Surrogate-model predictions

The (010) surface plane of BaSe$_6$N$_2$ in Pnn2, #34 was studied in ML-r2SCAN+rVV10, where its ionization potential (IP) equals 5.54 eV. Within ML-HSE06 + SOC, the Al$_{0.0625}$Ga$_{0.9375}$As$_{0.5625}$Sb$_{0.4375}$/AlSb$_{0.1875}$P$_{0.8125}$ heterojunction, strained to InP (001) (remark: this method failed a lab check) is found to have a conduction-band edge of AlP$_{0.8125}$Sb$_{0.1875}$ above that of Al$_{0.0625}$Ga$_{0.9375}$As$_{0.5625}$Sb$_{0.4375}$ of -0.17 eV. a-Al$_{0.47}$Ta$_{0.25}$Nb$_{0.16}$Sr$_{0.12}$O$_{1.85}$ was studied in ML-r2SCAN+rVV10 (remark: a learned potential made the glass), where its density (d) equals 5.06 g/cc. Within ML-RPBE, the (111) surface plane of Th$_2$CAs in Fd$\bar{3}$m, #227 is found to have a H adsorption energy (RPBE) of -0.83 eV. Within ML-r2SCAN+rVV10, the (110) surface plane of C$_{12}$H$_{18}$O$_2$S in C2, #5 is found to have a surface energy σ of 0.09 J/m2. A lithium substitutional on strontium (Li$_{\mathrm{Sr}}$) in SrCaSi in Pnma, #62 was studied in ML-DD-RSH-CAM (remark: further charges may be stable), where its charge-state transition level (0/-) referenced to the VBM equals 0.00 eV. a crystalline MoTiC$_2$/amorphous Al$_2$O$_3$ gate stack was studied in ML-r²SCAN (remark: a learned potential made the glass; this method failed a lab check), where its EWF equals 4.17 eV. C$_3$H$_7$N$_3$O$_5$ in C2/c, #15 was studied in ML-r²SCAN, where its ε$_∞$ (r2SCAN) equals 2.52.